Neural-network predictions for known or invented materials (not calculations):

AlGaN2 (100) (Pmc2_1) [wurtzite (11-20)] on ZrO2 (001) (P4_2/nmc) by ML-r2SCAN+rVV10 with HSE06 band edges -> valence-band offset (film minus the substrate) 1.68 eV
I41/a SrMoO4(001) on R-3m Al4C3(0001), fit 2 by ML-r2SCAN+rVV10 with HSE06 band edges -> valence-band offset (film minus the substrate) -4.00 eV